La4Ir3Ge [Pmm2] / ML-r²SCAN / shear elastic modulus 19 GPa
rhombohedral Ni2 Se1 Y2 [R-3m] / ML-r²SCAN / compression modulus 88 GPa
hexagonal Ru (0001) on top of orthorhombic SiS2 (010) / ML-r²SCAN+rVV10 (remark: this method failed a lab check) / interfacial work of separation 1.5 J m-2
SrCa3Se4 [Pm-3m] / ML-HSE06+D3 / ΔE_f -2.3 eV atom⁻¹